Values estimated by a neural network for real and hypothetical materials:

Within ML-r2SCAN+rVV10, a (001)-oriented surface of niobium bismuth tungsten sulfide (Nb<sub>3</sub>Bi<sub>20</sub>W<sub>21</sub>S<sub>28</sub>) [I4/mmm, No. 139] is found to have a work function of 4.21 eV.